Estimates from a network trained on simulations for real and hypothetical materials (not calculations):

Crystal, Symmetry, Theory, "ħω_p (intraband, unscreened) [eV]"
Zn₂ScIr₄Ge₃, P4̄m2, ML-r2SCAN, 3.8
PdRh₆Ge₃Sb, P6̄m2, ML-r2SCAN, 3.4
DyAuSi, Pnma, ML-r2SCAN, 1.9
Y₂IrC₄, R3, ML-r2SCAN, 2.3
CaPtIr2, P4/mmm, ML-r2SCAN, 5.7
Se₂Y₄Zn, Cmmm, ML-r2SCAN, 2.6
Fe₆Co₂SiGe₃, Amm2, ML-r2SCAN, 4.2
Zr₄In₂Si₃GeRu₁₀, Cm, ML-r2SCAN, 2.3